ML estimates for possibly hypothetical materials (not first-principles results).

Calculations on KRaHgAs in F4̄3m with ML-r2SCAN+rVV10 yield a conduction-band effective mass of 0.29 m_0.

Calculations on In0.625Al0.375As0.25P0.75/Al0.3125Ga0.6875As0.9375Sb0.0625 on InP(001) with ML-HSE06 + spin-orbit coupling (remark: this method failed a lab check) yield a band offset VBM(In₀.₆₂₅Al₀.₃₇₅As₀.₂₅P₀.₇₅) − VBM(Al₀.₃₁₂₅Ga₀.₆₈₇₅As₀.₉₃₇₅Sb₀.₀₆₂₅) of -0.49 eV.

With ML-RPBE, we obtain for a (001) slab of DyScTa₂Ga₂Cu₄ in Cm a S adsorption energy (RPBE) of -2.91 eV.

Calculations on a (100) slab of NbRhPd₂ in I4/mmm with ML-r2SCAN meta-GGA yield a WF of 4.64 eV.

With ML-HSE06 hybrid DFT, we obtain for an In vacancy in In₃AsO₄ in P6₃ (remark: further charges may be stable) an ε(0/-) − E_v of 0.09 eV.

Calculations on SrCaSi in P2₁/m with ML-r2SCAN meta-GGA yield a bulk modulus B of 34.0 GPa.

With ML-r2SCAN+rVV10 with HSE06 band edges, we obtain for the IrO₂(110)–single-layer ZrS₂ interface (remark: this method failed a lab check) a Schottky barrier to the conduction band of 0.86 eV.

Calculations on a Mg atom occupying a Ca lattice site in Sr₂CaBN₃ in P4/mmm with ML-r2SCAN with HSE06 band edges (remark: further charges may be stable) yield an ε(+/0) − E_v of 0.01 eV.

With ML-r2SCAN+rVV10, we obtain for amorphous As22Te58Se8S12 (remark: a learned potential made the glass) a ρ of 5.11 g/cm^3.

With ML-r2SCAN+rVV10, we obtain for amorphous P51C42O7 at 1.941 g/cm³ (remark: a learned potential made the glass) an energy of formation of 0.16 eV per atom.

With ML-r2SCAN+rVV10 with HSE06 band edges, we obtain for a film of NiSi(001) [Pnma] on LaNbO₄(110) [C2/c] (remark: this method failed a lab check) a Schottky barrier to the conduction band of 1.30 eV.

With ML-r2SCAN meta-GGA, we obtain for BaPd₂Ge₂ in Cmcm a formation energy from the elements of -0.70 eV per atom.

Calculations on an In₀.₃₁₂₅Al₀.₆₈₇₅As₀.₉₃₇₅P₀.₀₆₂₅/Si₁₋ₓGeₓ (x = 0.875) heterostructure on a (001) InP substrate with ML-HSE06 + spin-orbit coupling (remark: this method failed a lab check) yield a band offset CBM(Si₀.₁₂₅Ge₀.₈₇₅) − CBM(In₀.₃₁₂₅Al₀.₆₈₇₅As₀.₉₃₇₅P₀.₀₆₂₅) of -0.54 eV.

With ML-r2SCAN+U, we obtain for the (10-1) surface of GaSbF5 in C2/c an ionisation energy of 7.27 eV.

With ML-r2SCAN meta-GGA, we obtain for Li₃SeS₃F in R3m a conduction-band effective mass of 0.57 m_0.

Calculations on the (010) surface of Ba6RhN2I3 in C2/m with an ML model of the study of adsorption in HSE06+D4 (starting from r2SCAN+rVV10's structures) yield an adsorption energy of sulfur from HSE06 with the D4 dispersion correction of -2.21 eV.

With ML-r2SCAN with hybrid band edges, we obtain for an a-AlErO₃/single-layer WS₂ stack (remark: a learned potential made the glass; this method failed a lab check; 4f levels left out) an electron barrier height of 2.65 eV.

Calculations on Pd₂Ir₂S₅ in Pc with ML-r2SCAN+rVV10 yield a bulk modulus B of 143 GPa.

Calculations on an AlₓGa₁₋ₓAs (x = 0.6875)/Si₁₋ₓGeₓ (x = 0.4375) heterostructure on a (110) GaAs substrate with ML-HSE06 + spin-orbit coupling (remark: this method failed a lab check) yield a band offset CBM(Si₀.₅₆₂₅Ge₀.₄₃₇₅) − CBM(Al₀.₆₈₇₅Ga₀.₃₁₂₅As) of -0.36 eV.

With ML-r2SCAN+rVV10 with HSE06 band edges, we obtain for Pb(111) on LaAlO3(10−10) (rhombohedral perovskite structure) a Schottky barrier to the conduction band of 1.59 eV.

With ML-r2SCAN meta-GGA, we obtain for a dilute Zn impurity in Pd in Fm3̄m a solution energy relative to the elemental solute of -1.49 eV.

With ML-r2SCAN+rVV10, we obtain for amorphous Te83Ta17 oxide (remark: a learned potential made the glass) a modulus of elasticity of 52.7 GPa.

Calculations on Sr2Ca4ReN12 in C2/m with ML-r2SCAN, from the Fermi surface yield a mean plasma energy ħω_p of 1.37 eV.

Calculations on a (011) slab of Cu₂GeTeS₂ in Imm2 with ML-r2SCAN+rVV10 yield a surface energy γ of 0.51 J m⁻².